Estimated by a model fitted to DFT

ML-predicted r2SCAN+rVV10 gives CoSn (10-10) [P6/mmm] on a NiGe (001) [Pnma] substrate a work of separation of 2.9 J/m².

ML-predicted r2SCAN+rVV10 gives Sc (0001) deposited on BaSO4 (100) (remark: this method failed a lab check: a work of adhesion's change between two substrates) a work of separation of 1.1 J/m².

ML-predicted r2SCAN+rVV10 gives VIr3 (100) [Pm-3m] on a LaZn5 (0001) [P6/mmm] substrate a work of separation of 4.5 J/m².

ML-predicted r2SCAN+rVV10 predicts that Cmcm BaPd(010) on P-3m1 MgCl2(0001) (remark: this method failed a lab check: work of separation) has a work of separation of 0.3 J/m².